# Properties predicted by machine learning for possibly hypothetical materials

- monolayer BiOBr on Pd(100): ML-r²SCAN+rVV10 with HSE06 band edges (remark: this method failed a lab check) electron barrier -0.23 eV
- Cu (100) contact to monolayer GeS: ML-r²SCAN+rVV10 with HSE06 band edges (remark: this method failed a lab check) electron barrier 0.87 eV
- monolayer HfSe2 on Nb(110): ML-r²SCAN+rVV10 with HSE06 band edges (remark: this method failed a lab check) electron barrier 0.23 eV
- Cu (111) contact to monolayer PdS2: ML-r²SCAN+rVV10 with HSE06 band edges (remark: this method failed a lab check) electron barrier 0.58 eV
- HfTe2 contact to monolayer Sb2Te3: ML-r²SCAN+rVV10 with HSE06 band edges (remark: this method failed a lab check) electron barrier 0.36 eV
- Ag (111) contact to monolayer ZrS3: ML-r²SCAN+rVV10 with HSE06 band edges (remark: this method failed a lab check) electron barrier 0.04 eV
- PdBi2 contact to monolayer BiOCl: ML-r²SCAN+rVV10 with HSE06 band edges (remark: this method failed a lab check) electron barrier -0.34 eV
- Ga (010) contact to monolayer α-In2Se3 (octahedral In down): ML-r²SCAN+rVV10 with HSE06 band edges (remark: this method failed a lab check) electron barrier -0.27 eV
- ZrSiSe contact to monolayer SnS2: ML-r²SCAN+rVV10 with HSE06 band edges (remark: this method failed a lab check) electron barrier 0.28 eV
- VN (100) contact to monolayer WS2: ML-r²SCAN+rVV10 with HSE06 band edges (remark: this method failed a lab check) electron barrier 0.30 eV
- TiC (100) contact to monolayer ZrSe2: ML-r²SCAN+rVV10 with HSE06 band edges (remark: this method failed a lab check) electron barrier 0.25 eV
- monolayer Bi2Te3 on AuAl2(111): ML-r²SCAN+rVV10 with HSE06 band edges (remark: this method failed a lab check) electron barrier -0.87 eV
- ZrTe2 contact to monolayer h-BN: ML-r²SCAN+rVV10 with HSE06 band edges (remark: this method failed a lab check) electron barrier 3.85 eV
- NbC (100) contact to monolayer ZrSe3: ML-r²SCAN+rVV10 with HSE06 band edges (remark: this method failed a lab check) electron barrier 0.39 eV
- Tl (0001) contact to monolayer WS2: ML-r²SCAN+rVV10 with HSE06 band edges (remark: this method failed a lab check) electron barrier 0.28 eV
- CoSi2 (110) contact to monolayer WSSe (S side down): ML-r²SCAN+rVV10 with HSE06 band edges (remark: this method failed a lab check) electron barrier 0.58 eV